# Predictions of a model fitted to DFT for materials that may not exist (not calculations)

When a H_i center in PrTeI (#59) is calculated with an ML model of the study of a defect (r2SCAN+rVV10, against HSE06's band edges, with one trapped carrier's self-interaction removed) (remark: further charges may be stable), the defect formation energy (DFE) with E_F at the center of the band gap, under defect-favoring growth conditions is 1.68 eV.
When Rb2Cr4O13 (010) (#14) is calculated with ML-r²SCAN, the surface formation energy is 0.14 J m-2.
When the (100) surface of YAu2P4 (Fddd) is calculated with ML-r²SCAN, the vacuum work function is 4.63 eV.
When Al6Zn3Si2GeN12 (03-1) (#1) (from the bulk band edges) is calculated with ML-HSE06, the ionization energy is 6.79 eV.